Machine-learning estimates, not calculations

Within ML-predicted HSE06 hybrid DFT, the (Si(Al) + Si(Al)) complex in α-alumina (R3̄c, no. 167) is found to have a binding energy (positive if they attract) (Si_Al(-1) + Si_Al(+1) → Si_Al–Si_Al(0)) of 1.1 eV.

The (P(Si) + Ge(Si)) complex in α-quartz silica (P3₂21, no. 154) was studied in surrogate HSE06 hybrid DFT (remark: shallow levels aren't counted), where its transition level above valence band (+1/-1) equals 5.52 eV.

The (Liᵢ + In(Hf)) complex in orthorhombic hafnium oxide (HfO₂) (Pca2₁, no. 29) was studied in ML-estimated HSE06 hybrid DFT, where its binding energy (positive if they attract) (In_Hf(-1) + Li_i(+1) → In_Hf–Li_i(0)) equals 0.43 eV.

The (Liᵢ + K(Si)) complex in 4H-silicon carbide (P6₃mc, no. 186) was studied in estimated HSE06 hybrid DFT (remark: shallow levels aren't counted), where its transition level below conduction band (0/-1) equals 1.83 eV.

The (Cuᵢ + Cl(O)) complex in c-indium oxide was studied in ML-estimated HSE06 hybrid DFT, where its binding energy (positive if they attract) (between neutral defects) equals -0.21 eV.

The (Zn(Mo) + As(Mo)) complex in molybdenite (molybdenum disulfide) (P6₃/mmc, no. 194) was studied in surrogate HSE06 hybrid DFT, where its binding energy (positive if they attract) (As_Mo(0) + Zn_Mo(0) → As_Mo–Zn_Mo(0)) equals 0.65 eV.

The (Naᵢ + Si(Ga)) complex in wurtzite gallium nitride was studied in surrogate HSE06 hybrid DFT, where its binding energy (positive if they attract) (between neutral defects) equals -0.49 eV.

The (Mg(Si) + C(N)) complex in beta-silicon nitride was studied in estimated HSE06 hybrid DFT (remark: shallow levels aren't counted), where its transition level above valence band (+1/0) equals 1.23 eV.

Within ML-estimated HSE06 hybrid DFT, the (Kᵢ + P(Zr)) complex in monoclinic HZO (HfZrO₄) (Pc, no. 7) (alloy in an ordered configuration) is found to have a binding energy (positive if they attract) (P_Zr(+1) + K_i(+1) → P_Zr–K_i(+2)) of 0.56 eV.

Ti migration by the vacancy mechanism in ZnO (P63mc) (wurtzite, on Zn's site, paired with a vacancy of Zn, charge 0) was studied in estimated r2SCAN meta-GGA, where its migration barrier equals 1.56 eV.

The (Cᵢ + Pt(C)) complex in diamond (carbon) was studied in ML-HSE06 hybrid DFT (remark: shallow levels aren't counted), where its transition level above valence band (+2/+1) equals 0.37 eV.

Within ML-estimated HSE06 hybrid DFT, the (Va(Zn) + Va(Ga)) complex in monoclinic IGZO (InGaZnO₄) (P2/m, no. 10) (alloy in an ordered configuration) (remark: shallow levels aren't counted) is found to have a transition level below conduction band (-1/-2) of 1.43 eV.

Sr on Al's site next to interstitial O in wurtzite AlN (P63mc) was studied in ML-predicted HSE06 hybrid DFT, where its binding energy (positive if they attract) (Fermi level at the conduction band's bottom) equals -0.32 eV.

O on Si's site next to interstitial Co in diamond cubic Si (Fd-3m) was studied in estimated HSE06 hybrid DFT, where its binding energy (positive if they attract) (O_Si(0) + Co_i(+1) → O_Si–Co_i(+1)) equals 1.12 eV.

Within ML-r2SCAN meta-GGA, interstitial Hf diffusion in anatase titanium dioxide (I4₁/amd, no. 141) (charge state +2) is found to have a migration barrier of 1.69 eV.

The (Zn(Mg) + Ga(Mg)) complex in cubic magnesium oxide (MgO) (Fm3̄m, no. 225) was studied in ML-predicted HSE06 hybrid DFT, where its binding energy (positive if they attract) (between neutral defects) equals 0.2 eV.